A fitted model's guesses for materials that may not exist (not first-principles results):

GeH6Na2O6 (P21/c, no. 14) by ML-r2SCAN meta-GGA → electronic polarizability αe 10 Å³ per formula unit
FeMnO7Ta2 (P1, no. 1) by ML-HSE06 hybrid DFT → electronic polarizability αe 17 Å³ per formula unit
CdO12Y6 (R-3, no. 148) by ML-HSE06 hybrid DFT → electronic polarizability αe 37 Å³ per formula unit
Al2CdFKO6Zn2 (P-31c, no. 163) by ML-r2SCAN meta-GGA → electronic polarizability αe 16 Å³ per formula unit
NaOCN (Pnma) by ML-HSE06 hybrid DFT → electronic polarizability αe 3.5 Å³ per formula unit
C23Si25 (P3m1, no. 156) by ML-HSE06 hybrid DFT → electronic polarizability αe 50 Å³ per formula unit
As2GeO7 (P-1, no. 2) by ML-r2SCAN+U and HSE06 → electronic polarizability αe 12 Å³ per formula unit
OsSi2 (Fddd, no. 70) by ML-HSE06 hybrid DFT → electronic polarizability αe 8 Å³ per formula unit
K3O8Ta (I-42m, no. 121) by ML-r2SCAN meta-GGA → electronic polarizability αe 15 Å³ per formula unit
N4SSiTi2 (P21, no. 4) by ML-r2SCAN meta-GGA → electronic polarizability αe 16 Å³ per formula unit
EuCu2O4 (C2/c) by ML-HSE06 hybrid DFT → electronic polarizability αe 12 Å³ per formula unit
Mg4N6PaV (Cmc21, no. 36) by ML-HSE06 hybrid DFT → electronic polarizability αe 22 Å³ per formula unit
Y3(BO3)S3 (P-1) by ML-r2SCAN meta-GGA → electronic polarizability αe 23 Å³ per formula unit
Mg2O4Sn (Imma, no. 74) by ML-HSE06 hybrid DFT → electronic polarizability αe 8 Å³ per formula unit
Ag3In3Se8Si (P-4, no. 81) by ML-r2SCAN and r2SCAN+rVV10 → electronic polarizability αe 66 Å³ per formula unit
BaBScS3 (Cmcm) by ML-HSE06 hybrid DFT → electronic polarizability αe 19 Å³ per formula unit
Br6K3MnNa (R-3c, no. 167) by ML-HSE06 hybrid DFT → electronic polarizability αe 30 Å³ per formula unit
K2S6Sc2Ti (C2/m, no. 12) by ML-HSE06 hybrid DFT → electronic polarizability αe 36 Å³ per formula unit
C11H21O2P (P-1, no. 2) by ML-HSE06 hybrid DFT → electronic polarizability αe 23 Å³ per formula unit
Cl2Hg3S2 (I213, no. 199) by ML-HSE06 hybrid DFT → electronic polarizability αe 23 Å³ per formula unit
Ca3AlAs3 (Cmce) by ML-HSE06 hybrid DFT → electronic polarizability αe 29 Å³ per formula unit
C5H4 (Cm, no. 8) by ML-r2SCAN meta-GGA → electronic polarizability αe 10 Å³ per formula unit
Cs2Hg3S8Sn2 (P-1, no. 2) by ML-r2SCAN and r2SCAN+rVV10 → electronic polarizability αe 60 Å³ per formula unit
At3Cl9Cs4Sb2Se (P1, no. 1) by ML-HSE06 hybrid DFT → electronic polarizability αe 75 Å³ per formula unit